# Values estimated by a neural network for materials that may not exist (not calculations)

The (10-1) surface of ZrTiGa6Rh8 (P2/c) was studied in ML-r2SCAN, where its work function φ equals 4.44 eV.